a Pt3Sn/β-Ga2O3 (100) Schottky junction was studied in ML-r²SCAN, where its interfacial energy per unit area (γ_int) equals 1.56 J/m².
A neutral N vacancy in Ge4Sn4B9As8N9 (space group P3m1) (N-rich) was studied in ML-r²SCAN, where its formation energy equals 7.24 eV.
Within ML-r2SCAN+rVV10, the Ba2ZnS3(110) surface (space group #36) (from the bulk band edges) is found to have a valence band maximum below the vacuum level of 4.63 eV.
Within ML-r2SCAN+rVV10 with HSE06 band edges, Cu (001) deposited on Li2O (110) is found to have a ΦBn of 3.50 eV.
Within ML-r2SCAN+rVV10, a film of SrZn2P2 (0001) [P-3m1] on HfSi (210) [Pnma] (remark: this method failed a lab check) is found to have a W_sep of 1.53 J/m².
Within ML-r2SCAN+rVV10, Cd (0001) deposited on VC (001) (remark: this method failed a lab check) is found to have a W_sep of 1.07 J/m².
Within ML-r2SCAN with HSE06 band edges, a Pb vacancy (V_Pb) in PbNa4S4 (space group #114) (in the growth that favours it most) (remark: further charges may be stable) is found to have a formation energy for EF in the middle of the band gap of 1.71 eV.
Fm-3m NdS(100) on Cmc21 Zn2PN3(100) was studied in ML-r2SCAN+rVV10 with HSE06 band edges (remark: this method failed a lab check; 4f levels left out), where its ΦBn equals 1.56 eV.